Surrogate-model predictions

We ran ML-hybrid DFT (HSE06) on Cl on C's site next to S on C's site in 4H-SiC (space group P63mc) (remark: shallow levels aren't counted) and found that its (+4/+5) defect level below the bottom of the conduction band is 2.12 eV.
We ran ML-estimated hybrid DFT (HSE06) on vacancy-mediated lanthanum diffusion on the scandium sublattice in Sc2O3 (space group #206) (bixbyite, charge state -3) and found that its migration barrier is 2.83 eV.
When the complex formed by hafnium at the gallium position and molybdenum at the gallium position in beta-Ga2O3 (space group #12) is calculated with ML-predicted hybrid DFT (HSE06), the association energy for (Hf_{Ga}-Mo_{Ga})^{••} formed from Hf_{Ga}^{•} + Mo_{Ga}^{•} (> 0 is attractive) is -0.32 eV.
We ran ML-hybrid DFT (HSE06) on Si on Ga's site next to Y on In's site in CuAu-I ordered InGaAs2 (space group P-4m2) (an ordered alloy) and found that its association energy for (Si_{Ga}-Y_{In})^{•} formed from Si_{Ga}^{•} + Y_{In}^{×} (> 0 is attractive) is 0.01 eV.
When S migration by the vacancy mechanism in Al2O3 (space group R-3c) (corundum, on O's site, paired with a vacancy of O, charge -2) is calculated with ML-hybrid DFT (HSE06), the migration barrier is 5.33 eV.
We ran estimated DFT (r2SCAN) on Br migration by the interstitial mechanism in LiTaO3 (space group R3c) (rhombohedral, charge +1) and found that its migration barrier is 1.03 eV.
We ran ML-predicted hybrid DFT (HSE06) on the complex formed by silver at the zirconium position and magnesium at the zirconium position in ordered Hf0.5Zr0.5O2 (space group #7) (ordered alloy structure) and found that its association energy for (Ag_{Zr}-Mg_{Zr})^{×} formed from Ag_{Zr}^{×} + Mg_{Zr}^{×} (> 0 is attractive) is 1.28 eV.
When the complex formed by hafnium at the zinc position and rhenium at the zinc position in ZnTe is calculated with ML-estimated hybrid DFT (HSE06), the association energy for (Hf_{Zn}-Re_{Zn})^{•} formed from Hf_{Zn}^{•} + Re_{Zn}^{×} (> 0 is attractive) is 0.56 eV.